Approximate values from a learned model for known or invented materials:

Q: What does ML-r2SCAN+rVV10 give for K₂SnCl₆ (100) on Xe (110) (remark: this method failed a lab check)?
A: The work of separation is 0.1 J m⁻².

Q: What does ML-DFT-r2SCAN give for YPt₃Ga₂ (space group P6/mmm, hexagonal)?
A: The bulk modulus K is 170 GPa.